Throughout this document, values are a machine-learned model's estimates of what the named functional would produce, not calculations or measurements. Some random noise has been added.

What does ML-r2SCAN give for the relaxed adhesion energy (work per area to split the interface, minimized over which surface keeps the impurity) of a film of TiN(001) on VB(101) with Ti at 0.19 monolayer coverage at the interface (remark: not checked against measurements)? 2.4 J/m2.
[ML-r²SCAN+rVV10] The relaxed interfacial work of separation for the V(110)/Zr-terminated Zr<sub>2</sub>SnC(0001) interface with 1/3 ML of Mn (remark: this method has passed no lab check, and failed one on pairs that react) is 4.25 J/m2.
System: Cu(111) on MoSi-terminated Mo<sub>3</sub>Si(001) with O impurities at 5.3e14 cm⁻² trapped beneath the film (remark: not checked against measurements); functional: ML-r2SCAN; work of separation (relaxed separated slabs minus the joined interface, per unit area, with the impurity on its preferred side): 1.59 J/m2.
Within ML-r2SCAN, the work of adhesion (energy per area to part the interface into relaxed surfaces, leaving the impurity where the energy is lower) for the Rh(001)/ScPO<sub>4</sub>(100) interface with N at 1/2 monolayer coverage (remark: not checked against measurements) comes to 0.23 J/m2.
Note on the interface between Ru(0001) and Pd<sub>2</sub>Si(11-21) containing 0.50 ML of O (remark: this method has passed no lab check, and failed one on pairs that react): relaxed work of separation (cost per unit area of detaching the film, with the impurity on the more favourable face) with ML-r²SCAN+rVV10 is about 2.05 J/m2.
The value we adopt for the ML-r²SCAN+rVV10 relaxed work of separation of a film of Cu(111) on baddeleyite-type HfO<sub>2</sub>(-111) with a sheet density of 1.0e15 Mg atoms per cm² at the interface (remark: this method failed a lab check: a work of adhesion's change between two substrates) is 1.6 J/m2.
In the ML-r²SCAN+rVV10 description of the interface between Sb(0001) and LaPO<sub>4</sub>(010) containing H at 0.88 monolayer coverage (remark: this method failed a lab check: a work of adhesion's change between two substrates), the relaxed work of separation is 0.42 J/m2.
The predicted work of separation (relaxed separated slabs minus the joined interface, per unit area, with the impurity on its preferred side) for PbF<sub>2</sub>(111) covered first with 13.3 atoms of S per square nanometre and then with Pd(001) (remark: not checked against measurements), using ML-r2SCAN, is 0.07 J/m2.
The ML-r2SCAN number for the work of separation after relaxation of W(110) on SrO-terminated SrTiO<sub>3</sub>(001) with 11.5 atoms of N per square nanometre between them (remark: not checked against measurements) is 1.27 J/m2.
For a layer of TiN(001) on a substrate of Si-terminated V<sub>3</sub>Si(111) with O at 0.31 monolayer coverage sandwiched between them (remark: this method has passed no lab check, and failed one on pairs that react), the interfacial work of separation (both surfaces relaxed, impurity retained by the one that binds it more strongly) at the ML-r²SCAN+rVV10 level of theory is about 1.62 J/m2.
The work of adhesion (energy per area to part the interface into relaxed surfaces, leaving the impurity where the energy is lower) that ML-r²SCAN+rVV10 assigns to CuZn(110) on ZrN(001) with Cl at an areal density of 2.1 nm^-2 trapped beneath the film (remark: this method has passed no lab check, and failed one on pairs that react) is 0.9 J/m2.
The ML-r2SCAN data give the work of separation for Y(0001) on MoB(112) with Cl impurities at 7.8e14 cm⁻² between them (remark: not checked against measurements) as about 0.38 J/m2.
ML-r²SCAN+rVV10 relaxed separation work for Sn(100) deposited over 12.4 S atoms per square nanometre on NbN(001) (remark: this method has passed no lab check, and failed one on pairs that react): about 0.4 J/m2.
According to ML-r²SCAN+rVV10, the work of adhesion (energy per area to part the interface into relaxed surfaces, leaving the impurity where the energy is lower) for the Ni(001)/SrO-terminated SrTiO<sub>3</sub>(001) boundary decorated with 10.5 atoms/nm² of S (remark: this method failed a lab check: a work of adhesion's change between two substrates) equals 0.85 J/m2.
The ML-r2SCAN value of the relaxed separation work for the Ag(111)/MoO<sub>2</sub>(010) interface with 6.5e14 P atoms per square centimetre (remark: not checked against measurements) is about 0.36 J/m2.
The ML-r2SCAN value of the relaxed film-substrate work of separation for an overlayer of Ag(111) on Hf-terminated HfB<sub>2</sub>(0001) with an amount of B equivalent to 0.89 ML at the buried interface (remark: not checked against measurements) is 2.4 J/m2.
We consider the Ti(0001)/CaF<sub>2</sub>(111) stack with 13.5 N atoms per square nanometre between the layers (remark: not checked against measurements), for which the ML-r2SCAN work of separation after relaxation is 0.05 J/m2.
